# Machine-learning estimates for real and hypothetical materials (not first-principles results)

Calculations on C13H20BrTaO2 [P-1] with ML-r2SCAN + spin-orbit coupling yield a spin-orbit-induced spin splitting in the valence band of 0.0 meV.
Calculations on Cs2HgPdCl6 [I4/mmm] with ML-r2SCAN + spin-orbit coupling yield a spin-orbit-induced spin splitting in the valence band of 0.0 meV.